Surrogate-model predictions for known or invented materials:

ML-DFT (r2SCAN) run on Au2MnSr (Pmma) finished: reflectivity for light of wavelength 450 nm = 48.2 %
ML-DFT (r2SCAN) run on Ni6IrCu2 (C2/m) finished: spin polarization P of the electric current = 45 %
ML-DFT (r2SCAN) run on Zr8Cu3Au (C222) finished: atomisation energy per atom including spin-orbit effects = 5.16 eV atom⁻¹
ML-r2SCAN+rVV10 run on I4/mcm V5Si3(110) on Fd-3m LaNi2(111) finished: shortest film–substrate distance = 2.30 angstrom
ML-r2SCAN+U run on SrCa3Mn8O16(10-2) surface (P2_1/m) finished: occupied surface-state level above the bulk VBM = 0.383 eV
ML-DFT (r2SCAN) run on Y4AlGe8 (Pmm2) finished: theoretical density = 5.85 g/cc
ML-DFT (r2SCAN) run on LaLuMgIn (F-43m) finished: position of the lowest plasmon resonance = 11.7 eV
ML-DFT (r2SCAN) run on LaScSO6 (P6_3/mcm) finished: predicted minimum vertical gap between the valence and conduction bands = 3.78 eV